Surrogate-model predictions for known or invented materials (not first-principles results):

a-TiZrOx (Ti:Zr = 86:14) by ML-r2SCAN with HSE06's shift (remark: a learned potential made the glass; this method failed a lab check) -> predicted Tauc gap 4.04 eV
amorphous zirconium lanthanum oxynitride (Zr₀.₆₅La₀.₃₅O₁.₁₁₁N₀.₄₇₆) by ML-r2SCAN with HSE06's shift (remark: a learned potential made the glass; this method failed a lab check) -> predicted Tauc gap 3.37 eV
amorphous aluminum barium oxynitride (Al₀.₈₈Ba₀.₁₂O₀.₆₄₇N₀.₅₂₉) by ML-r2SCAN with HSE06's shift (remark: a learned potential made the glass; this method failed a lab check) -> predicted Tauc gap 4.08 eV
amorphous Ga42Sb22Se36 by ML-r2SCAN with HSE06's shift (remark: a learned potential made the glass; this method failed a lab check) -> predicted Tauc gap 0.82 eV